These calculated values have been blurred a little, so none is exact

At the approximate HSE06 level, a nearest-neighbor pair of a V_C vacancy and substitutional B on the C sublattice in β-SiC shows a pair binding energy (B_C(-1) + v_C(+1) → B_C–v_C(0)) of 0.79 eV.

According to approximate HSE06, In occupying one Hf site and the Sn-on-Hf substitution side by side in monoclinic HfO2 has a binding energy (positive if they attract) (In_Hf(0) + Sn_Hf(0) → In_Hf–Sn_Hf(0)) of 0.17 eV.

At the approximate HSE06 level, an empty N lattice site paired with the V_Ga defect at nearest-neighbour distance in hexagonal GaN shows a binding energy (positive if they attract) (between neutral defects) of 3.89 eV.

According to approximate HSE06, an empty Al lattice site in the first coordination shell of one H atom in an interstitial position in θ-Al2O3 (remark: v_Al(-3) may not be converged) has a binding energy of the -2 complex of 3.47 eV.

According to approximate HSE06, Ca substituting for Zr next to Sc at a Zr site in monoclinic ZrO2 (remark: the host may rearrange around Ca_Zr–Sc_Zr(0); the host may rearrange around Ca_Zr(0)) has a fixed-charge binding energy (q = 0) of 0.79 eV.